Formula; Symmetry; Case; Theory; Remark; Result
rhombohedral ZnGaSbTe; R3m; -; ML-G0W0 with spin-orbit coupling; -; estimated electronic band gap 1.14 eV
Li11CrSe8S4; P1; -; ML-HSEsol; -; estimated electronic band gap 1.41 eV
monoclinic C13H17BrClNO2; P21/c; (100) surface plane; ML-r2SCAN meta-GGA; -; valence band maximum below the vacuum level 5.62 eV
Al0.9375Ga0.0625As0.5625P0.4375/ZnS0.3125Se0.5Te0.1875 heterojunction grown on Al0.25Ga0.75As(001); -; -; ML-HSE06 + SOC; this method failed a lab check; valence-band edge of the first layer above that of the second layer 0.10 eV
bilayer TaNi2TeSe; -; -; ML-r2SCAN+rVV10; this method failed a lab check; work of adhesion 0.366 J m-2
Mg3Ti electrode on a-ZrO2; -; -; ML-r2SCAN meta-GGA; "a learned potential made the glass; this method failed a lab check"; effective gate work function φ_m,eff 3.56 eV
BaSr3Ge8; P4/ncc; neutral Ge vacancy, Ge-rich; ML-r2SCAN meta-GGA; -; defect formation enthalpy ΔH_f 0.83 eV
monoclinic HfZrNiSi2; C2/m; -; ML-HSE06 hybrid DFT; -; estimated electronic band gap 0.00 eV
glassy arsenic-sulfur (17 at.% As and 83 at.% S); -; -; ML-r2SCAN+D3; a learned potential made the glass; estimated energy gap excluding band tails 2.27 eV
monoclinic In2Cu2S7; C2/m; -; ML-r2SCAN+U; without LO-TO splitting; maximum zone-center phonon frequency (no LO-TO splitting) 487 cm⁻¹
orthorhombic V6Ni2SnIrAu2; Amm2; -; ML-r2SCAN meta-GGA; -; bare plasma frequency ω_pl 2.10 eV
monoclinic Ba2Nd2Si2O9; P21/c; -; ML-r2SCAN meta-GGA; -; ΔH_f -3.43 eV/atom
YGa6 in contact with diamond (110); -; -; ML-r2SCAN meta-GGA; -; interfacial energy 3.53 J m-2
NiSi2 in contact with AlGaN2 (0001); -; -; ML-r2SCAN with HSE06 band edges; this method failed a lab check; electron barrier height 1.35 eV
cubic La3Pt4Sn13; Pm-3n; -; ML-r2SCAN meta-GGA; -; bare plasma frequency ω_pl 2.47 eV
BaSrTi2O6 (110) [perovskite (100)]/cubic ZnS (110); -; -; ML-r2SCAN+rVV10 with HSE06 band edges; -; valence-band edge of the film above that of the substrate -1.18 eV
BL TaF4; -; -; ML-r2SCAN+rVV10; this method failed a lab check; work of adhesion 0.444 J m-2
WS2 (0001)/LaTaO4 (001); -; -; ML-r2SCAN+rVV10 with HSE06 band edges; -; valence-band edge of the film above that of the substrate 1.48 eV
Cu2TiS4; Pca21; -; ML-r2SCAN meta-GGA; -; shear modulus of elasticity 21.3 GPa
CuZr on amorphous HfO2; -; -; ML-r2SCAN meta-GGA; a learned potential made the glass; work per unit area to separate the interface without relaxation 3.30 J m-2
monolayer MoSSe (S side down) on Ti(10-11); -; -; ML-r2SCAN+rVV10; -; energy per unit area to separate the interface into unrelaxed slabs 4.20 J m-2
rhombohedral Sc3Pt7Mn2; R-3m; -; ML-r2SCAN meta-GGA; -; bare plasma frequency ω_pl 2.53 eV
tetragonal PtTi15O32; P-4m2; -; ML-HSE06 hybrid DFT; -; estimated electronic band gap 2.89 eV
CdS; F-43m; S and Cd on each other's sites, charge: 0; ML-r2SCAN meta-GGA; -; antisite pair formation energy (nearby sites) 5.98 eV
Na2CoAg2C3N4; C2/c; -; ML-r2SCAN+rVV10; -; ΔH_f -0.05 eV/atom
SrF2 (111)/BeTe (110), lattice match 2; -; -; ML-r2SCAN+rVV10 with HSE06 band edges; -; valence-band edge of the film above that of the substrate -5.66 eV
triclinic H17C13SN5O7; P-1; -; ML-r2SCAN+rVV10; -; conduction-band effective mass 9.4 m0
monoclinic samarium digermanate; C2/m; -; ML-r2SCAN meta-GGA; -; conduction-band effective mass 0.46 m0
glassy gallium-selenium-sulfur (9 at.% Ga, 55 at.% Se and 36 at.% S); -; -; ML-r2SCAN with HSE06's shift; "a learned potential made the glass; this method failed a lab check"; estimated optical band gap E_g from the Tauc plot 1.52 eV
monoclinic LiTiF4; P21/c; -; ML-r2SCAN+U; -; m_h* 22.7 m0
In0.5625Al0.4375As0.6875P0.3125/In0.25Al0.75As0.8125Sb0.1875 heterojunction grown on InP(001); -; -; ML-HSE06 + SOC; this method failed a lab check; conduction-band edge of the second layer above that of the first layer 0.31 eV
Zr3Cu4Si2 on GaN(10-10); -; -; ML-r2SCAN meta-GGA; -; interfacial energy 0.28 J m-2